Estimates for ideal, clean interfaces

At the ML-predicted r²SCAN+rVV10 level, CsCl-type PrCd (111) deposited on orthorhombic W$_2$C (010) shows a W$_{sep}$ of 3.57 J/m². At the ML-predicted r²SCAN+rVV10 level, P63/mmc Hf2S(0001) on Fm-3m Ca(111) shows a W$_{sep}$ of 2.54 J/m².